# Properties predicted by machine learning

Formula; Functional; Remark; ΦBn [eV]
1L-InSe supported on Ru(11-20); ML-r2SCAN+rVV10 with HSE06 band edges; this method failed a lab check; 1.0
1L-SnSe supported on NbN(100); ML-r2SCAN+rVV10 with HSE06 band edges; this method failed a lab check; 0.3
monolayer PbI2 on Pt(100); ML-r2SCAN+rVV10 with HSE06 band edges; this method failed a lab check; 0.9
1L-SnS2 supported on Zn(10-10); ML-r2SCAN+rVV10 with HSE06 band edges; this method failed a lab check; 0.2
1L-PtSe2 supported on Tl(0001); ML-r2SCAN+rVV10 with HSE06 band edges; this method failed a lab check; 0.6
1L-GeSe supported on CuZn(110); ML-r2SCAN+rVV10 with HSE06 band edges; this method failed a lab check; 1.0
monolayer h-BN on Ni(110); ML-r2SCAN+rVV10 with HSE06 band edges; this method failed a lab check; 2.0
monolayer SnO on Ti3C2Cl2; ML-r2SCAN+rVV10 with HSE06 band edges; this method failed a lab check; 2.5
1L-MoSSe (Se side down) supported on Cd(0001); ML-r2SCAN+rVV10 with HSE06 band edges; this method failed a lab check; 0.5
monolayer ZrSe2 on Ag(110); ML-r2SCAN+rVV10 with HSE06 band edges; this method failed a lab check; 0.2
monolayer MoSSe (S side down) on ZrC(100); ML-r2SCAN+rVV10 with HSE06 band edges; this method failed a lab check; 0.1
1L-SnSe2 supported on Bi(01-12); ML-r2SCAN+rVV10 with HSE06 band edges; this method failed a lab check; 0.1
1L-GaSe supported on NbS2; ML-r2SCAN+rVV10 with HSE06 band edges; this method failed a lab check; 2.5
1L-PbI2 supported on ZrSiTe; ML-r2SCAN+rVV10 with HSE06 band edges; this method failed a lab check; 0.7
1L-h-BN supported on Co(10-10); ML-r2SCAN+rVV10 with HSE06 band edges; this method failed a lab check; 2.4
monolayer HfS2 on Pt3Sn(111); ML-r2SCAN+rVV10 with HSE06 band edges; this method failed a lab check; 0.4
monolayer MoSi2N4 on NiAl(110); ML-r2SCAN+rVV10 with HSE06 band edges; this method failed a lab check; 1.0
1L-ZrS3 supported on Au(111); ML-r2SCAN+rVV10 with HSE06 band edges; this method failed a lab check; 0.2
1L-ZrNCl supported on ZrSiSe; ML-r2SCAN+rVV10 with HSE06 band edges; this method failed a lab check; 0.4
1L-GaSe supported on RuAl(110); ML-r2SCAN+rVV10 with HSE06 band edges; this method failed a lab check; 1.0
1L-GaSe supported on ZrC(100); ML-r2SCAN+rVV10 with HSE06 band edges; this method failed a lab check; 0.5
1L-BiOCl supported on Pt3Sn(111); ML-r2SCAN+rVV10 with HSE06 band edges; this method failed a lab check; 0.3
1L-PtS2 supported on Au(111); ML-r2SCAN+rVV10 with HSE06 band edges; this method failed a lab check; 0.9
1L-MoSSe (S side down) supported on Rh(110); ML-r2SCAN+rVV10 with HSE06 band edges; this method failed a lab check; 0.7